According to ML-r2SCAN, CaO₆P₃Rb in R3 has a vib. free energy (200 K) of 56.5 meV per atom.